Neural-network predictions for materials that may not exist:

[ML-r2SCAN, quasi-harmonic to first order] ScTaFeSbPb2O10 (space group C2/m): direction-averaged linear expansion coefficient α_L(300 K) computed with the r2SCAN functional = 8 10⁻⁶/K